Predictions of a model fitted to DFT for known or invented materials

ML-DFT-r2SCAN run on Ti₂VCoNi₂Al₂ [P-4m2, #115] finished: interband ε2 (0.5 eV) = 26.2
ML-DFT-r2SCAN run on FeCoSn₃ [Cmmm, #65] finished: interband ε2 (0.5 eV) = 36.9
ML-DFT-r2SCAN run on HfZr₂Pt₂ [P-3m1, #164] finished: interband ε2 (0.5 eV) = 45.2
ML-DFT-r2SCAN run on NdNi₃Al₂ [P6/mmm, #191] finished: interband ε2 (0.5 eV) = 60
ML-DFT-r2SCAN run on SrRuGe₃ [I4mm, #107] finished: interband ε2 (0.5 eV) = 51
ML-DFT-r2SCAN run on CuSb₂Te [R-3m, #166] finished: interband ε2 (0.5 eV) = 99
ML-DFT-r2SCAN run on Zr₂RuAg [P4/mmm, #123] finished: interband ε2 (0.5 eV) = 55
ML-r2SCAN+rVV10 run on AuPd2Br [Cm] finished: interband ε2 (0.5 eV) = 25.1
ML-DFT-r2SCAN run on Ba₂Sr₄Ca₃La₂Au₃ [P4/nmm, #129] finished: interband ε2 (0.5 eV) = 64
ML-DFT-r2SCAN run on RaZn₃As₃ [Pm-3n, #223] finished: interband ε2 (0.5 eV) = 24.3
ML-DFT-r2SCAN run on MgRhCuAg [F-43m, #216] finished: interband ε2 (0.5 eV) = 28.7
ML-DFT-r2SCAN run on RhNi₃Sb₂ [C2/m, #12] finished: interband ε2 (0.5 eV) = 68
ML-DFT-r2SCAN run on CaMoSi2 [Pnma] finished: interband ε2 (0.5 eV) = 36.1
ML-DFT-r2SCAN run on CaZnGaFe₄Cu [R3, #146] finished: interband ε2 (0.5 eV) = 63
ML-DFT-r2SCAN run on Ta₂Nb₂Mo [I4/mmm, #139] finished: interband ε2 (0.5 eV) = 74
ML-DFT-r2SCAN run on Zr₃CuC₂ [P6₃/mmc, #194] finished: interband ε2 (0.5 eV) = 49
ML-DFT-r2SCAN run on YAl [I4₁/amd, #141] finished: interband ε2 (0.5 eV) = 48
ML-DFT-r2SCAN run on V2GeC [P63/mmc] finished: interband ε2 (0.5 eV) = 53
ML-DFT-r2SCAN run on Ba₃Ni₇P₄Ru₃ [Pnnm, #58] finished: interband ε2 (0.5 eV) = 53
ML-DFT-r2SCAN run on Na4Ga9Ir3Pt2 [P-62m] finished: interband ε2 (0.5 eV) = 71
ML-DFT-r2SCAN run on Y₂TiCu₃ [P6₃/mmc, #194] finished: interband ε2 (0.5 eV) = 76
ML-DFT-r2SCAN run on Ta₈FeZn₃ [P4/mmm, #123] finished: interband ε2 (0.5 eV) = 62
ML-DFT-r2SCAN run on Sr₃Tb₄Mg₇Ga₄Co₂ [Cmm2, #35] finished: interband ε2 (0.5 eV) = 69
ML-DFT-r2SCAN run on Zn₆PdAl₂ [P-62m, #189] finished: interband ε2 (0.5 eV) = 96